Machine-learning estimates, not calculations

4H-SiC [P63mc], vacancy on the C site beside an Au atom occupying a Si site
functional: ML-estimated HSE06
binding energy of the pair in charge state 0: 3.93 eV

monoclinic HfO2 [P21/c], B on Hf's site next to Re on Hf's site
functional: ML-predicted HSE06
energy gain upon B_Hf(-2) + Re_Hf(-2) → B_Hf–Re_Hf(-4): -0.08 eV

diamond, first-neighbour pair formed by Cd at a site normally held by C and substitutional B on the C site
functional: ML-HSE06
association energy for B_C(-1) + Cd_C(-1) → B_C–Cd_C(-2): -0.99 eV

wurtzite GaN [P63mc], Mo occupying one Ga site as a nearest neighbour of a single Be interstitial
functional: estimated HSE06
binding energy when E_F lies at the valence band's top: -2.41 eV

α-quartz SiO2, As substituting for O directly beside Ge on the Si sublattice
functional: ML-HSE06
binding energy for E_F pinned at the conduction band's bottom: 0.34 eV